crystal & symmetry & theory & shear modulus [GPa] \\
\hline
La6AsP2Te3 & C2/m & ML-r²SCAN+rVV10 & 38.5 \\
rhombohedral Rh$_{3}$P$_{2}$Te$_{2}$ & R$\bar{3}$m, #166 & ML-r²SCAN & 34.9 \\